Q: What does ML-r2SCAN give for LaPd12Al3 in Pm-3m, cubic?
A: The imaginary dielectric function ε2 (interband only) at 2 eV is 27.6.

Task: estimate the ML-r2SCAN result for CaPdIn5 in P4/mmm, tetragonal.
Answer: imaginary dielectric function ε2 (interband only) at 2 eV 20.8

Q: What does ML-r2SCAN give for Ni2PtZn8 in Cmmm, orthorhombic?
A: The imaginary dielectric function ε2 (interband only) at 2 eV is 12.4.

Q: What does ML-r2SCAN give for Ta2Rh21W in Fm-3m?
A: The imaginary dielectric function ε2 (interband only) at 2 eV is 33.2.

Q: What does ML-r2SCAN give for Sb6Si2Al in Ama2, orthorhombic?
A: The imaginary dielectric function ε2 (interband only) at 2 eV is 15.5.

Q: What does ML-r2SCAN+rVV10 give for Ti2PTe2 in Cmmm?
A: The imaginary dielectric function ε2 (interband only) at 2 eV is 13.9.

Q: What does ML-r2SCAN give for Zr4WFe5 in C2?
A: The imaginary dielectric function ε2 (interband only) at 2 eV is 26.2.

Q: What does ML-r2SCAN give for Zr2Cr3Mn in C2/m, monoclinic?
A: The imaginary dielectric function ε2 (interband only) at 2 eV is 26.3.

Q: What does ML-r2SCAN give for Sr3Pt2Sn4 in C2/m, monoclinic?
A: The imaginary dielectric function ε2 (interband only) at 2 eV is 15.9.

Task: estimate the ML-r2SCAN result for Ta2Ti2CrNi2Ir3 in Fmmm.
Answer: imaginary dielectric function ε2 (interband only) at 2 eV 29.6

Q: What does ML-r2SCAN give for La4CoSn2 in P21/m, monoclinic?
A: The imaginary dielectric function ε2 (interband only) at 2 eV is 18.1.

Q: What does ML-r2SCAN give for Lu6TaO3N2 in C2/m, monoclinic?
A: The imaginary dielectric function ε2 (interband only) at 2 eV is 11.8.